Estimates, from a fitted model

For each compound: ML-estimated electrical resistivity [μΩ cm]; ML-estimated volume per atom V₀ [Å³]
Zr₂InN MAX phase | 46.8 17.1
V2Te3 | 571 23
Pmn21 WGd2 | 128 26
Sr₂Tl | 112 39
ZrNiN | 77 11.8
HfPrSe | 153 24
NaAl₀.₉₉Si₀.₀₁Ge | 755 22
Gd₅Ir₄ | 93 22